Approximate values from a learned model for materials that may not exist

- glassy H38N27Si26C9 (2.465 g/cc): ML-DFT-r2SCAN (remark: a learned potential made the glass) static dielectric constant 6.80
- glassy Hf15Se85 (at.%): ML-DFT-r2SCAN (remark: a learned potential made the glass) static dielectric constant 11.4
- amorphous Si45Hf38Zr10Y7 oxide: ML-DFT-r2SCAN (remark: a learned potential made the glass) static dielectric constant 10.5
- glassy Ge34As39Se27 (at.%): ML-DFT-r2SCAN (remark: a learned potential made the glass) static dielectric constant 17.3
- glassy (SiO2)0.77(BaO)0.23: ML-DFT-r2SCAN (remark: a learned potential made the glass) static dielectric constant 6.79
- glassy (HfO2)0.816(Y2O3)0.117(ZrO2)0.067: ML-DFT-r2SCAN (remark: a learned potential made the glass) static dielectric constant 19.6
- glassy Ge40Se28S32 (at.%): ML-DFT-r2SCAN (remark: a learned potential made the glass) static dielectric constant 11.4
- glassy (Nb2O5)0.29(TiO2)0.477(WO3)0.142(SiO2)0.09: ML-DFT-r2SCAN (remark: a learned potential made the glass) static dielectric constant 21.2
- amorphous Hf67Ti33 oxide: ML-DFT-r2SCAN (remark: a learned potential made the glass) static dielectric constant 22.0
- amorphous As19Ti34Te47: ML-DFT-r2SCAN (remark: a learned potential made the glass) static dielectric constant 23.1
- amorphous Hf62La28Si10 oxide: ML-DFT-r2SCAN (remark: a learned potential made the glass) static dielectric constant 19.0
- glassy (La2O3)0.617(In2O3)0.252(ZnO)0.131: ML-DFT-r2SCAN (remark: a learned potential made the glass) static dielectric constant 22.8
- glassy (La2O3)0.587(ZrO2)0.413: ML-DFT-r2SCAN (remark: a learned potential made the glass) static dielectric constant 26.0
- amorphous Al50Si30Zr20 oxynitride with 50% N: ML-DFT-r2SCAN (remark: a learned potential made the glass) static dielectric constant 12.2
- glassy Ti26Sb32Te28S14 (at.%): ML-DFT-r2SCAN (remark: a learned potential made the glass) static dielectric constant 30.9
- glassy (SnO2)0.84(MgO)0.16: ML-DFT-r2SCAN (remark: a learned potential made the glass) static dielectric constant 14.2